A fitted model's guesses for real and hypothetical materials (not simulated directly):

## hafnium titanium zinc nitride Hf2TiZnN (space group #189)
ML-DFT (r2SCAN) results
optical dielectric constant (imaginary part, 633 nm): 20.8

## Rh4Ge3Sb (space group #6)
ML-DFT (r2SCAN) results
optical dielectric constant (imaginary part, 633 nm): 21.7

## Sr-Sc-Al-Pd compound SrSc8AlPd2 (space group #83)
ML-DFT (r2SCAN) results
optical dielectric constant (imaginary part, 633 nm): 15.7

## calcium gallium antimonide Ca3GaSb4 (space group #166)
ML-DFT (r2SCAN) results
optical dielectric constant (imaginary part, 633 nm): 9.5

## lanthanum copper germanide La4Cu3Ge (space group #123)
ML-DFT (r2SCAN) results
optical dielectric constant (imaginary part, 633 nm): 17.4

## La2Cr5Ir3Pd5 (space group Imm2)
ML-DFT (r2SCAN) results
optical dielectric constant (imaginary part, 633 nm): 23.7

## InNaAgGa (space group F-43m)
ML-DFT (r2SCAN) results
optical dielectric constant (imaginary part, 633 nm): 26.3

## CuS6Tb5 (space group #71)
ML-DFT (r2SCAN) results
optical dielectric constant (imaginary part, 633 nm): 4.4

## Cr6NiPd3Rh3W (space group #38)
ML-DFT (r2SCAN) results
optical dielectric constant (imaginary part, 633 nm): 28.5

## Ba21Mn8C12Bi7 (space group #225)
ML-DFT (r2SCAN) results
optical dielectric constant (imaginary part, 633 nm): 8.5

## Sc3Ru4In (space group P-43m)
ML-DFT (r2SCAN) results
optical dielectric constant (imaginary part, 633 nm): 9.0

## Sc4MgC2Sb (space group #187)
ML-DFT (r2SCAN) results
optical dielectric constant (imaginary part, 633 nm): 11.7

## BaP2Sb (space group P4/mmm)
ML-r²SCAN+rVV10 results
optical dielectric constant (imaginary part, 633 nm): 11.1

## CaAuCrSe3 (space group P21/m)
ML-DFT (r2SCAN) results
optical dielectric constant (imaginary part, 633 nm): 7.1

## yttrium copper silicide Y2CuSi3 (space group #191)
ML-DFT (r2SCAN) results
optical dielectric constant (imaginary part, 633 nm): 25.3

## Li2Zr5Te4Ru (space group #127)
ML-DFT (r2SCAN) results
optical dielectric constant (imaginary part, 633 nm): 12.5

## Nb-V-Fe compound Nb3VFe2 (space group #164)
ML-DFT (r2SCAN) results
optical dielectric constant (imaginary part, 633 nm): 31.8

## Y2SbS (space group #164)
ML-r²SCAN+rVV10 results
optical dielectric constant (imaginary part, 633 nm): 8.2

## Er-Ir-Hf compound ErIrHf2 (space group #63)
ML-DFT (r2SCAN) results
optical dielectric constant (imaginary part, 633 nm): 18.9

## Gd2Cu3Ga (space group R-3m)
ML-DFT (r2SCAN) results
optical dielectric constant (imaginary part, 633 nm): 16.3

## Ba-Ag-Sn-Pd compound Ba2Ag2Sn4Pd7 (space group #123)
ML-DFT (r2SCAN) results
optical dielectric constant (imaginary part, 633 nm): 11.9

## TiFeAl (space group Cmcm)
ML-DFT (r2SCAN) results
optical dielectric constant (imaginary part, 633 nm): 20.8

## TiCoNiAu (space group Pmmm)
ML-DFT (r2SCAN) results
optical dielectric constant (imaginary part, 633 nm): 47.8

## strontium iron germanide SrFeGe2 (space group #71)
ML-DFT (r2SCAN) results
optical dielectric constant (imaginary part, 633 nm): 16.1

## ordered Hf0.75Ti0.25Fe (space group #123)
ML-DFT (r2SCAN) results
optical dielectric constant (imaginary part, 633 nm): 25.3

## Ba-Mo-Ga compound BaMo2Ga2 (space group #129)
ML-r²SCAN+rVV10 results
optical dielectric constant (imaginary part, 633 nm): 23.7

## Sr2Nb4InSi3 (space group P-4m2)
ML-DFT (r2SCAN) results
optical dielectric constant (imaginary part, 633 nm): 18.3

## calcium zinc antimonide CaZn2Sb2 (space group #164)
ML-r²SCAN+rVV10 results
optical dielectric constant (imaginary part, 633 nm): 6.9

## Pd7O2Sb (space group #139)
ML-DFT (r2SCAN) results
optical dielectric constant (imaginary part, 633 nm): 18.1

## Y3ScCd8 (space group I-42d)
ML-DFT (r2SCAN) results
optical dielectric constant (imaginary part, 633 nm): 13.9

## barium calcium niobium boride BaCa7Nb2B12 (space group #65)
ML-DFT (r2SCAN) results
optical dielectric constant (imaginary part, 633 nm): 9.4

## Sc2Ag3Sb3 (space group P4mm)
ML-r²SCAN+rVV10 results
optical dielectric constant (imaginary part, 633 nm): 22.2